According to ML-r2SCAN+rVV10, Tl<sub>4</sub>NpS<sub>4</sub> in C2/m has an energy separation to the next valence band of the same spin of 0.141 eV.
According to ML-r2SCAN, silver ruthenium fluoride (Ag3RuF7) in Cm has an energy separation to the next valence band of the same spin of 0.151 eV.
At the ML-r2SCAN+U level, Cs<sub>2</sub>Fe(TiO<sub>3</sub>)(PO<sub>4</sub>) in P2<sub>1</sub>/m shows an energy separation to the next valence band of the same spin of 0.002 eV.
According to ML-r2SCAN, Fr<sub>2</sub>BaMnH<sub>6</sub> in P-3m1 has an energy separation to the next valence band of the same spin of 0.157 eV.
According to ML-r2SCAN+U, Pb<sub>2</sub>Mn<sub>2</sub>O<sub>5</sub> in Pbam has an energy separation to the next valence band of the same spin of 0.008 eV.
At the ML-r2SCAN level, RbFePt<sub>3</sub>O<sub>8</sub> in Cm shows an energy separation to the next valence band of the same spin of 0.103 eV.
According to ML-r2SCAN+rVV10, CsLiNpS<sub>3</sub> in Cmcm has an energy separation to the next valence band of the same spin of 0.004 eV.
According to ML-r2SCAN+U+rVV10, Mg<sub>2</sub>VBr<sub>6</sub> in C2/m has an energy separation to the next valence band of the same spin of 0.021 eV.
At the ML-r2SCAN level, Ba<sub>2</sub>Gd<sub>2</sub>O<sub>7</sub> in C2/m shows an energy separation to the next valence band of the same spin of 0.069 eV.
At the ML-r2SCAN+U level, Y<sub>2</sub>NiOsO<sub>6</sub> in P2<sub>1</sub>/c shows an energy separation to the next valence band of the same spin of 0.016 eV.
According to ML-r2SCAN, CsK<sub>8</sub>Rb<sub>7</sub>Fe<sub>4</sub>O<sub>16</sub> in Ccc2 has an energy separation to the next valence band of the same spin of 0.001 eV.
At the ML-r2SCAN+rVV10 level, BaLiTl<sub>2</sub>Ru<sub>2</sub>F<sub>12</sub> in P4mm shows an energy separation to the next valence band of the same spin of 0.050 eV.
According to ML-r2SCAN+U, ZrVO<sub>3</sub> in P4/mbm has an energy separation to the next valence band of the same spin of 0.006 eV.
At the ML-r2SCAN level, Li<sub>2</sub>NiScCl<sub>7</sub> in Pnma shows an energy separation to the next valence band of the same spin of 0.002 eV.
According to ML-r2SCAN+U, RuSr(AsO<sub>4</sub>)<sub>2</sub> in P-3 has an energy separation to the next valence band of the same spin of 0.817 eV.
According to ML-r2SCAN, Mg2NpSi3O9 in P63/m has an energy separation to the next valence band of the same spin of 0.001 eV.